Surrogate-model predictions

{"compound": "RbHoS2(10-14) [R-3m]/AlPO4(10-10) [P3_121] stack", "method": "ML-r²SCAN+rVV10", "interface separation energy [J m⁻²]": 0.58}
{"compound": "HoTe(100) [Fm-3m]/V3Ge(100) [Pm-3n] stack", "method": "ML-r²SCAN+rVV10", "interface separation energy [J m⁻²]": 1.88}